compound, symmetry, system, theory, remark, result
CaBi2TiO6, R3, -, ML-r2SCAN+U and HSE06, -, optical dielectric constant 5.2
Pd(111) on GeO2(100) (rutile structure), -, -, ML-r2SCAN+rVV10 with HSE06 band edges, -, Schottky barrier height for electrons 0.0 eV
CaSbF5, Pbcm, "neutral F vacancy, F-rich", ML-r2SCAN meta-GGA, -, ΔEf 5.1 eV
ZrRu2Au, P4/mmm, -, ML-r2SCAN meta-GGA, -, ħω_p 5.4 eV
Mn5Ni12, Amm2, (101) surface, ML-r2SCAN meta-GGA, -, surface formation energy 2.3 J m-2
amorphous Zn57Si25W18 oxide, -, -, ML-r2SCAN+rVV10, a learned potential made the glass, mass density 5.0 g/cm³
"glassy Si–B–Ta–O (18.2 at.% Si, 9.1 at.% B, 6.4 at.% Ta and 66.2 at.% O)", -, -, ML-r2SCAN+rVV10, a learned potential made the glass, modulus of elasticity 54 GPa
chromium in titanium at 600 K, -, -, ML-r2SCAN meta-GGA, -, segregation free energy at grain boundaries (ΔF_seg) -0.2 eV
Ta5B6(010)/MgV2O6(001) stack, -, -, ML-r2SCAN+rVV10, this method failed a lab check, work of separation per unit area 1.9 J m-2
(001) Y3Co surface, I-4, -, ML-r2SCAN meta-GGA, -, surface formation energy 1.0 J m-2
(130) Ti4PdC2 surface, Cmcm, -, ML-RPBE, -, RPBE adsorption energy of O -2.7 eV
Hf5N6, C2/m, (111) surface, ML-r2SCAN meta-GGA, -, WF 2.7 eV